Estimated by a model fitted to DFT

rhombohedral lithium metatantalate [R3c], N diffusing interstitially, q = -1 by ML-estimated HSE06 hybrid DFT => migration barrier 1.21 eV
diamond-cubic carbon [Fd-3m], W diffusing interstitially, q = +2 by surrogate HSE06 hybrid DFT => migration barrier 3.44 eV